Properties predicted by machine learning for known or invented materials

We ran ML-r2SCAN+rVV10 with HSE06 band edges on monolayer SnS in contact with AuAl2(111) (remark: this method failed a lab check) and found that its n-SBH is 0.85 eV.

We ran ML-r2SCAN+rVV10 with HSE06 band edges on monolayer MoSi2N4 in contact with graphite (remark: this method failed a lab check) and found that its n-SBH is 0.98 eV.